Formula	Symmetry	Theory	Remark	Result
amorphous Si35Ge23Se24Te18	-	ML-r2SCAN+rVV10	a learned potential made the glass	per-atom formation energy -0.03 eV atom⁻¹
Cd2 F6 Fr1 Tl1	P4/mmm	ML-DFT-r2SCAN	-	E_form -2.47 eV atom⁻¹